Neither calculated nor measured, every value below is a machine-learned model's estimate of what the named method would find. Some random noise has been added.

Within the ML-estimated r2SCAN approximation, the segregation energy (final minus initial energy as the dopant leaves the semiconductor interior for the best interface site) for substitutional Se on the Si site at the plane of contact between amorphous Zr0.7La0.3O1.85 and Si(001) (remark: an idealized interface; a learned potential made the glass) takes the value -1.0 eV.
What does ML-estimated r2SCAN give for the segregation energy per atom (most stable interface position minus a position inside the semiconductor) of an extra Zr atom between lattice sites sitting between the amorphous Sc0.9Hf0.1O1.55 film and the Si(001) surface (remark: an idealized interface; a learned potential made the glass)? -2.86 eV.
The interfacial segregation energy for a single Ni interstitial at the interface of Ge(110) with an overlayer of ZrSi2 (C49) (remark: an idealized interface), according to ML-estimated r2SCAN, is -2.6 eV.
With the ML-estimated r2SCAN functional, the interfacial segregation energy for the Se-on-Si substitution at the plane of contact between PdCu3 and SiGe(110) (remark: an idealized interface) works out to -2.2 eV.
Within the ML-estimated r2SCAN approximation, the best-site segregation energy for the C-on-Si substitution at the boundary between Si(001) and a film of Pd2As (remark: an idealized interface) takes the value -0.27 eV.
For an extra Na atom between lattice sites sitting between the Na film and the Si(110) surface (remark: an idealized interface), the ML-estimated r2SCAN best-site segregation energy is -1.67 eV.
Entry for substitutional Se at the boundary between SiGe(110) and a film of Cr (bcc) (remark: an idealized interface): ML-estimated r2SCAN dopant segregation energy (positive if the dopant prefers the semiconductor interior to every interface site) = -1.8 eV.
For a system consisting of the Cr interstitial at the interface between amorphous Al0.6Si0.4O1.7 and Si(001) (remark: an idealized interface; a learned potential made the glass), the ML-estimated r2SCAN interface segregation energy (referenced to the dopant inside the semiconductor, negative if the best interface site attracts it) is -0.08 eV.
Note that the ML-estimated r2SCAN segregation energy (best interface site versus semiconductor bulk, negative values favour pile-up) for the Bi_Si substitutional defect at the interface of Si(110) with an overlayer of TiAl2 (remark: an idealized interface) is about -1.1 eV.
If ML-estimated r2SCAN is used for interstitial Pt at the plane of contact between NiSi2 and Ge(111) (remark: an idealized interface), the resulting dopant segregation energy is about -1.1 eV.
Evaluating the solute segregation energy (energy with the dopant at its preferred interface site less that with it in the semiconductor) for an extra Cu atom between lattice sites at the junction of amorphous Al0.6Si0.4O1.7 and Si(001) (remark: an idealized interface; a learned potential made the glass) with ML-estimated r2SCAN gives 0.1 eV.
We report the ML-estimated r2SCAN segregation energy for a single Li interstitial at the interface of Mo (bcc) on Si(111) (remark: an idealized interface) as -0.75 eV.
